Q: What does ML-r²SCAN give for Tl2Cu7SnS8 (space group R3m)?
A: The estimated VBM–CBM gap is 0.00 eV.

Task: estimate the ML-r²SCAN result for CaLaMgAu (space group F-43m).
Answer: estimated VBM–CBM gap 0.00 eV